A fitted model's guesses (not simulated directly)

ML-DFT (r2SCAN) run on Zr2PdCu (Amm2, no. 38) (remark: probably metallic, and in good metals electrons carry most of the heat) finished: κL,min = 0.69 W m-1 K-1